{"compound": "aluminum antimonide (110) contacted by rhenium", "method": "ML-r2SCAN with HSE06 band edges", "remark": "this method failed a lab check", "electron barrier [eV]": 0.76}
{"compound": "4H-SiC(0001) contacted by TiPt8", "method": "ML-r2SCAN with HSE06 band edges", "remark": "this method failed a lab check", "electron barrier [eV]": 1.96}